At the ML-r2SCAN level, Si(001) with a V2B3 overlayer, with La segregation shows an interfacial energy of 1.4 J m⁻².
At the ML-r²SCAN+rVV10 level, monoclinic BaGeTe2 [Pm, #6] (absolute temperature 300 K) shows a lattice contribution to thermal conductivity in the isotopically pure limit of 1.5 W/(m·K).
At the ML-PBEsol level, Te2MoIn [P4/mmm] shows an electron-phonon resistivity at 300 K of 66 μΩ cm.
According to ML-r²SCAN+rVV10 with HSE06 band edges, ZnSe(110) covered by InSe(0001) (P63/mmc) has a ΔE_v (InSe relative to ZnSe) of 0.5 eV.
At the ML model of a dielectric-dependent hybrid + SOC level, AlInO3/Ba0.5Sr0.5ZrO3 on SrTiO3(001) (remark: this method failed a lab check) shows a ΔE_c (Ba0.5Sr0.5ZrO3 relative to AlInO3) of 0.4 eV.
At the ML-r2SCAN level, a film of FeGa on amorphous SiO2 (remark: a learned potential made the glass) shows an unrelaxed W_sep of 0.2 J m⁻².
At the ML-r2SCAN level, the (105) facet of tetragonal PdIrSrGe2 [I-4m2, #119] shows a WF of 3.4 eV.
According to ML-HSE06, S substituting for As (S_As) in monoclinic Ba3As14 [P21/c, #14] (remark: further charges may be stable) has an ε(0/-) − E_v of 1.3 eV.
At the ML-r²SCAN+D3 level, amorphous As40S43Se17 (remark: a learned potential made the glass) shows an energy of formation (E_form) of 0.0 eV per atom.
According to ML-r2SCAN, tetragonal Pt2PdNi2CrBa2 [P-42m, #111] has an electron-phonon resistivity at 300 K of 47 μΩ cm.
According to ML-r²SCAN+rVV10, tetragonal Zn2BeMgTe4 [I-42m, #121] has a mean κ_lat at 300 K with no phonon–isotope scattering (r2SCAN phonon BTE) of 13 W/(m·K).
According to ML-r2SCAN, Rh4SnGe3 [Pm] has an elastic shear modulus of 62 GPa.
At the ML-r2SCAN level, tetragonal ZnRuPt2 [P4/mmm, #123] shows a predicted bandgap of 0.0 eV.
At the ML-r2SCAN level, AlGaN2(000-1) with a SrVO3 overlayer shows an interfacial energy of -1.0 J m⁻².
According to ML-r²SCAN and r²SCAN+rVV10, MgAl2Te3 [C2/m] has an electronic contribution to the dielectric constant of 6.2.
According to ML-r2SCAN, Ca5Nb3O12Br [P63/m] has an incompressibility of 67 GPa.